Estimates for ideal, clean interfaces

MgH<sub>2</sub> (110) (P4<sub>2</sub>/mnm)/TiO<sub>2</sub> (101) (P4<sub>2</sub>/mnm)
functional: ML-r2SCAN+rVV10
work of separation: 1.4 J/m²

TiSi (110) (Pnma)/AgInTe<sub>2</sub> (110) (I-42d)
functional: ML-r2SCAN+rVV10
remark: this method failed a lab check: work of separation
work of separation: 1.2 J/m²

Na(110) on SiC(11−20) (4H structure)
functional: ML-r2SCAN+rVV10
remark: this method failed its lab check
work of separation: 1.2 J/m²

Pm-3m NdHg(100) on Im-3m Fe(110)
functional: ML-r2SCAN+rVV10
work of separation: 3.3 J/m²

C2/m Ni3Sn4(100) on R-3m Tl2O(0001)
functional: ML-r2SCAN+rVV10
remark: this method failed a lab check: work of separation
work of separation: 1.1 J/m²

YPd<sub>3</sub> (100) (Pm-3m)/Ba<sub>2</sub>CaWO<sub>6</sub> (110) (I4/m)
functional: ML-r2SCAN+rVV10
remark: this method failed a lab check: work of separation
work of separation: 2.2 J/m²

Bi<sub>2</sub>O<sub>2</sub>Te (103) (I4/mmm)/KMgF<sub>3</sub> (110) (Pm-3m)
functional: ML-r2SCAN+rVV10
work of separation: 0.5 J/m²

Ag (001)–LiF (110) (rock salt type) interface
functional: ML-r2SCAN+rVV10
remark: this method failed a lab check: a work of adhesion's change between two substrates
work of separation: 0.5 J/m²

Al (100) (Fm-3m)/Zr<sub>3</sub>Si (100) (P4<sub>2</sub>/n)
functional: ML-r2SCAN+rVV10
work of separation: 3.2 J/m²

GaP (111)B (F-43m)/AlAs (111)A (F-43m)
functional: ML-r2SCAN+rVV10
work of separation: 2.7 J/m²

ScRh<sub>3</sub> (110) (Pm-3m)/MgAl<sub>2</sub>O<sub>4</sub> (100) (Fd-3m)
functional: ML-r2SCAN+rVV10
remark: this method failed a lab check: work of separation
work of separation: 2.5 J/m²

PdCoO<sub>2</sub> (0001) (R-3m)/MgAl<sub>2</sub>C<sub>2</sub> (0001) (P-3m1)
functional: ML-r2SCAN+rVV10
remark: this method failed a lab check: work of separation
work of separation: 3.9 J/m²

Cmc21 MoP2(010) on R-3c AlF3(01-12)
functional: ML-r2SCAN+rVV10
remark: this method failed a lab check: work of separation
work of separation: 0.7 J/m²

Ta (100) (Im-3m)/MgSb<sub>2</sub>O<sub>6</sub> (100) (P4<sub>2</sub>/mnm)
functional: ML-r2SCAN+rVV10
remark: this method failed a lab check: work of separation
work of separation: 4.2 J/m²

Ni<sub>3</sub>Se<sub>2</sub> (10-11) (R32)/CaMg<sub>2</sub>Bi<sub>2</sub> (0001) (P-3m1)
functional: ML-r2SCAN+rVV10
remark: this method failed a lab check: work of separation
work of separation: 0.8 J/m²

R-3m AgScO2(01-12) on Pc Ag2ZnSiS4(010)
functional: ML-r2SCAN+rVV10
work of separation: 0.9 J/m²